Machine-learning estimates, not calculations

crystal  theory  remark  work of separation [J/m²]
Pd (100) (Fm-3m) on top of YSi2 (103) (I4_1/amd)  surrogate r2SCAN+rVV10  -  4.5
Si2N2O (100) (Cmc2_1) on top of Te2O5 (001) (P2_1)  surrogate r2SCAN+rVV10  -  3.4
Au (100) (Fm-3m) on top of Pd5B2 (201) (C2/c)  surrogate r2SCAN+rVV10  -  2.9
I4/mmm VNi3(101) on Pnnm CaBr2(010)  surrogate r2SCAN+rVV10  this method failed a lab check: work of separation  0.9
Mo3Te4 (10-11) (R-3) on top of Mo2C (010) (Pbcn)  surrogate r2SCAN+rVV10  -  2.3
P2/c MgWO4(010) on Fm-3m Li2Te(110)  surrogate r2SCAN+rVV10  -  0.4
Y2SiO5 (−111) (X2 oxyorthosilicate structure) with a Ta (110) overlayer  surrogate r2SCAN+rVV10  this method failed a lab check: a work of adhesion's change between two substrates  1.6
P-31m Ta2N(0001) on Pnma SnSe(100)  surrogate r2SCAN+rVV10  this method failed a lab check: work of separation  2.5
I4/mmm NbPd3(001) on I4/mmm VNi3(001)  surrogate r2SCAN+rVV10  -  5
P4132 Ta3Al2C(110) on P6222 TaGe2(10-10)  surrogate r2SCAN+rVV10  -  3.7
CuAl2 (211) (I4/mcm) on top of AgGaTe2 (110) (I-42d)  surrogate r2SCAN+rVV10  this method failed a lab check: work of separation  1.1
Ga2O3 (010) (β-gallia structure) with a Na (110) overlayer  surrogate r2SCAN+rVV10  this method failed a lab check: a work of adhesion's change between two substrates  1.9
W (110) (Im-3m) on top of ZrO2 (111) (Fm-3m)  surrogate r2SCAN+rVV10  this method failed a lab check: work of separation  1.8
TiSi2 (001) (Cmcm) on top of W (100) (Im-3m)  surrogate r2SCAN+rVV10  -  4.7
P21/c Co2Al9(001) on Pnnm FeAs2(010)  surrogate r2SCAN+rVV10  this method failed a lab check: work of separation  2.1
Pnma FeB(210) on Fm-3m NiO(100)  surrogate r2SCAN+rVV10  this method failed a lab check: work of separation  1.2
SnO2 (100) (P4_2/mnm) on top of Ba2ZrO4 (001) (I4/mmm)  surrogate r2SCAN+rVV10  -  0.7
CoPt (100) (P4/mmm) on top of Ho2O2Se (0001) (P-3m1)  surrogate r2SCAN+rVV10  this method failed a lab check: work of separation  1.9
P63/mmc Os(10-10) on Pnma PtGe(001)  surrogate r2SCAN+rVV10  -  3.5
C2/m Ni3Sn4(001) on Pm-3m HoRh(110)  surrogate r2SCAN+rVV10  -  2.5
AlAs (100) (F-43m) on top of Th2N2Te (102) (I4/mmm)  surrogate r2SCAN+rVV10  -  1.3
ScAs (100) (Fm-3m) on top of BaO (100) (Fm-3m)  surrogate r2SCAN+rVV10  this method failed a lab check: work of separation  1.3
O-terminated PtCoO2 (0001) (delafossite structure) with a V (110) overlayer  surrogate r2SCAN+rVV10  this method has passed no lab check, and failed one on pairs that react  6.2
Nd (0001) (P6_3/mmc) on top of BP (110) (F-43m)  surrogate r2SCAN+rVV10  this method failed a lab check: work of separation  2.6
P-6m2 WN(0001) on Fm-3m HgPo(110)  surrogate r2SCAN+rVV10  -  2.5
C (110) (Fd-3m) on top of Mg2Si (110) (Fm-3m)  surrogate r2SCAN+rVV10  -  2.8
Pm-3m VTc(110) on Fm-3m SnF3(110)  surrogate r2SCAN+rVV10  this method failed a lab check: work of separation  2.1
Yb3Si5 (10-11) (P-62m) on top of W2C (111) (Pbcn)  surrogate r2SCAN+rVV10  -  3.7
AuZn (100) (Pm-3m) on top of Rh (111) (Fm-3m)  surrogate r2SCAN+rVV10  -  3.7
Ag (100) (Fm-3m) on top of LaSeF (10-10) (P6_3/mmc)  surrogate r2SCAN+rVV10  this method failed a lab check: work of separation  0.4
TiAlN2 (001) (P4/mmm) [rock salt (100)] on top of Cd (10-11) (P6_3/mmc)  surrogate r2SCAN+rVV10  -  1.2
Tc (10-11) (P6_3/mmc) on top of Si (100) (Fd-3m)  surrogate r2SCAN+rVV10  this method failed a lab check: work of separation  3.6